ML estimates for real and hypothetical materials:

HgZn2S3 (Cc) / ML-r²SCAN / predicted band-gap deformation potential dE_g/d ln V -3.04 eV
Li2P8O21 (C2/m) / ML-r²SCAN / predicted band-gap deformation potential dE_g/d ln V -1.57 eV